Calculated results with some random noise added

formula	symmetry	case	theory	remark	result
SiC	F-43m	P migration by the vacancy mechanism, 3C, on Si's site, paired with a vacancy of Si, charge +1	approximate r2SCAN	In r2SCAN the search met a form with two or more host atoms on other elements' sites, 3.4 eV under the path's top; The program warned of excitonic_instability at the lowest form or on the highest hop, so an electronic state may not be the lowest; At the highest saddle the closed shell isn't the lowest electronic state; If the spin changes on the way, to 2 unpaired electrons, the barrier in r2SCAN could be as low as 5.68 eV; If the spin changes on the way, to 2 unpaired electrons, the barrier in HSE06 could be as low as 6.40 eV	3D migration barrier 6.33 eV
hexagonal boron nitride	-	diffusion of the F$_{N}$-V$_{N}$ complex, q=+3	approximate r2SCAN	r2SCAN's barrier changed by -0.39 eV from the smaller supercell to the larger, so it may not be converged in the cell's size; The guest and the vacancy have formal charges of one sign, so they may repel, and be kept together only by the definition; At the highest saddle the closed shell isn't the lowest electronic state	3D migration barrier 4.37 eV
ZrSiO4	I41/amd	Ca migration by the interstitial mechanism, zircon-type, charge +2	approximate r2SCAN	-	migration energy barrier along the [0 0 1] direction 0.14 eV
zinc blende aluminum arsenide	-	diffusion of the P$_{As}$-V$_{As}$ complex, q=+1	approximate HSE06	The lowest form's or the saddle's largest moves, in the smaller cell and then in HSE06, add up to over 0.8 Å, so HSE06's value is less sure	3D migration barrier 2.51 eV
α-quartz silica	-	Zr hopping between interstitial positions, q=+2, unpaired electrons: 2	approximate r2SCAN	-	migration energy barrier along the [0 0 1] direction 0.24 eV
wurtzite aluminum nitride	-	Mg hopping between interstitial positions, q=+2	approximate r2SCAN	-	(0 0 1) in-plane migration barrier 2.47 eV
fluorite-type calcium fluoride	-	K hopping between interstitial positions, q=+1	approximate r2SCAN	-	3D migration barrier 3.01 eV
LiTaO3	R3c	C migration by the interstitial mechanism, rhombohedral, charge -2	approximate HSE06	The lowest form's or the saddle's largest moves, in the smaller cell and then in HSE06, add up to over 0.8 Å, so HSE06's value is less sure	3D migration barrier 1.04 eV
bixbyite yttria	-	K hopping between interstitial positions, q=+1	approximate HSE06	-	3D migration barrier 1.3 eV
rhombohedral LAO	-	C hopping between interstitial positions, q=-2	approximate r2SCAN	-	3D migration barrier 1.88 eV
zinc blende cadmium telluride	-	Ti hopping between interstitial positions, q=+1, unpaired electrons: 3	approximate r2SCAN	The search reached its limit of time before it had tried every likely hop, so a lower path is likelier than usual	3D migration barrier 0.68 eV
rutile titanium dioxide	-	Cr hopping between interstitial positions, q=+3, unpaired electrons: 3	approximate r2SCAN	By the program's test, r2SCAN's top is a crossing of two electronic states, and not a smooth saddle	migration energy barrier along the [0 0 1] direction 1.35 eV
CoSi2	Fm-3m	Zn migration by the vacancy mechanism, fluorite-type, on Co's site, paired with a vacancy of Co	approximate r2SCAN	-	3D migration barrier 2.91 eV
zinc blende gallium arsenide	-	He hopping between interstitial positions, q=0	approximate HSE06	-	3D migration barrier 1.01 eV
bixbyite scandia	-	Ag hopping between interstitial positions, q=+1	approximate HSE06	-	3D migration barrier 1.09 eV
HfO2	P21/c	La migration by the interstitial mechanism, monoclinic, charge +3	approximate r2SCAN	In r2SCAN a form with the displaced host atom further from the guest, or the host further rearranged, lies up to 0.1 eV below the lowest compact form	migration energy barrier along the [1 1 0] direction 1.52 eV
zinc blende ZnSe	-	Br hopping between interstitial positions, q=+1	approximate r2SCAN	-	3D migration barrier 0.27 eV
NiSi	Pnma	Ti migration by the vacancy mechanism, orthorhombic, on Ni's site, paired with a vacancy of Ni	approximate r2SCAN	The lowest form has the vacancy as far from the guest as the definition allows, so they may repel, and be kept together only by the definition	migration energy barrier along the [0 1 0] direction 2.43 eV
Si3N4	P63/m	Br migration by the interstitial mechanism, β-phase, charge -1	approximate HSE06	-	migration energy barrier along the [0 0 1] direction 0.26 eV
tetragonal STO	-	Cu hopping between interstitial positions, q=+2, unpaired electrons: 1	approximate r2SCAN	-	3D migration barrier 1.9 eV
wurtzite gallium nitride	-	Hf hopping between interstitial positions, q=+2	approximate r2SCAN	In r2SCAN a form with the displaced host atom further from the guest, or the host further rearranged, lies up to 0.1 eV below the lowest compact form	(0 0 1) in-plane migration barrier 2.2 eV
ZnO	P63mc	B migration by the interstitial mechanism, wurtzite, charge +3	approximate r2SCAN	-	(0 0 1) in-plane migration barrier 0.99 eV
TiN	Fm-3m	Co migration by the vacancy mechanism, rock-salt, on Ti's site, paired with a vacancy of Ti	approximate r2SCAN	The lowest form has the vacancy as far from the guest as the definition allows, so they may repel, and be kept together only by the definition	3D migration barrier 2.6 eV
orthorhombic yttrium fluoride	-	Sb hopping between interstitial positions, q=+3	approximate HSE06	-	migration energy barrier along the [0 1 0] direction 1.23 eV
zinc blende ZnTe	-	Be hopping between interstitial positions, q=+2	approximate r2SCAN	-	3D migration barrier 0.57 eV
MgO	Fm-3m	Cl migration by the interstitial mechanism, rock-salt, charge -1	approximate r2SCAN	-	3D migration barrier 1.15 eV
SnO2	P42/mnm	P migration by the interstitial mechanism, rutile, charge +5	approximate HSE06	r2SCAN's barrier changed by +0.60 eV from the smaller supercell to the larger, so it may not be converged in the cell's size	migration energy barrier along the [0 0 1] direction 1.45 eV
zinc blende gallium phosphide	-	Hf hopping between interstitial positions, q=+4	approximate r2SCAN	-	3D migration barrier 2.2 eV
fcc platinum	-	diffusion of the Ag$_{Pt}$-V$_{Pt}$ complex	approximate r2SCAN	-	3D migration barrier 0.98 eV
WC-type tantalum nitride	-	diffusion of the Mn$_{Ta}$-V$_{Ta}$ complex	approximate r2SCAN	-	(0 0 1) in-plane migration barrier 2.92 eV
α-quartz germania	-	Hf hopping between interstitial positions, q=+2	approximate r2SCAN	The program warned of excitonic_instability at the lowest form or on the highest hop, so an electronic state may not be the lowest; At the highest saddle the closed shell isn't the lowest electronic state	migration energy barrier along the [0 0 1] direction 2.17 eV
corundum aluminum oxide	-	As hopping between interstitial positions, q=+5	approximate r2SCAN	r2SCAN's barrier changed by +0.56 eV from the smaller supercell to the larger, so it may not be converged in the cell's size	3D migration barrier 4.32 eV